| compound | functional | remark | estimated Tauc gap [eV] |
|---|---|---|---|
| melt-quenched amorphous Te0.43Ge0.25S0.25Si0.07 | ML-r2SCAN with HSE06's shift | a learned potential made the glass; this method failed a lab check | 0.76 |